| Compound | Space group | Functional | Optical polarizability [Å³ per formula unit] |
|---|---|---|---|
| monoclinic LiTmP4O12 | No. 15 | ML-r²SCAN | 18.2 |